Predictions of a model fitted to DFT for possibly hypothetical materials

monolayer GaS on Mg(10-10); ML-r2SCAN+rVV10 with HSE06 band edges (remark: this method failed a lab check); electron Schottky barrier 0.35 eV